# Properties predicted by machine learning for real and hypothetical materials

When the PbHfO$_3$/Ba$_{0.5}$Pb$_{0.5}$Hf$_{0.25}$Ti$_{0.75}$O$_3$ interface, strained to LaScO$_3$ (001) is calculated with an ML model of a dielectric-dependent hybrid with spin–orbit coupling (remark: this method failed a lab check), the conduction band offset (Ba$_{0.5}$Pb$_{0.5}$Hf$_{0.25}$Ti$_{0.75}$O$_3$ relative to PbHfO$_3$) is -0.9 eV.

We ran ML-r²SCAN on a-Al$_2$O$_3$ with a Zr$_3$Cd overlayer (remark: a learned potential made the glass; this method failed a lab check) and found that its EWF is 3.7 eV.

We ran ML-r²SCAN on La$_4$SnGeSb$_2$(121) surface in #51 and found that its work function Φ is 3.6 eV.

We ran ML-r²SCAN on Fr2Rb3AtO6 in C2/m and found that its effective mass of electrons is 0.6 m_e.

When the F$\bar{4}$3m AlAs(100)/F$\bar{4}$3m GaN(100) heterojunction is calculated with ML-r2SCAN+rVV10 with HSE06 band edges, the valence band offset (AlAs relative to GaN) is 1.2 eV.

We ran ML-r2SCAN+rVV10 on amorphous Al41In34Sn25 oxide (remark: a learned potential made the glass) and found that its formation energy is -2.3 eV/atom.

We ran ML-r2SCAN+U on a learned potential's paths on O migration by the vacancy mechanism in Gd2Mo4O15 in P21/c (charge: -2, path: the easiest) and found that its E$_m$ is 0.8 eV.

We ran ML-r2SCAN+rVV10 on glassy germanium-silicon-antimony-selenium (17 at.% Ge, 24 at.% Si, 13 at.% Sb and 46 at.% Se) (remark: a learned potential made the glass) and found that its gravimetric density is 4.1 g/cc.

We ran ML-r²SCAN on GdMgO(AsO$_4$) in #2 (at 300 K) and found that its κ$_L$ (isotopically pure) is 4 W m-1 K-1.

When Vac$_{Mg}$ (q = 0) in MgHf$_2$Ta$_2$C$_2$ in #164 (Mg-rich) is calculated with ML-r²SCAN, the defect formation energy is 2.0 eV.

We ran ML-HSE06 on ThAsSe in P4/nmm and found that its estimated band gap is 0.0 eV.

When interstitial S in Be4TeS3 in Pmn21 (in the growth that favours it most) is calculated with ML-r2SCAN with HSE06 band edges (remark: further charges may be stable), the E$_{form}$ (E$_F$ at midgap) is 3.7 eV.

We ran ML-r²SCAN on C10H8O5 in P-1 and found that its orientation-averaged linear expansion coefficient α(300 K) is 20 10⁻⁶/K.

We ran ML-r²SCAN on Au$_5$Zn$_6$(103) surface in #71 and found that its work function Φ is 4.6 eV.

When lanthanum vacancy hopping in La$_5$CoBi$_3$ in #2 (path: the easiest) is calculated with ML-r2SCAN+rVV10 on a learned potential's paths, the E$_m$ is 1.0 eV.

When monolayer MoSSe (Se side down) on NbSe2 is calculated with ML-r2SCAN+rVV10 with HSE06 band edges (remark: this method failed a lab check), the φ$_{Bn}$ is 1.7 eV.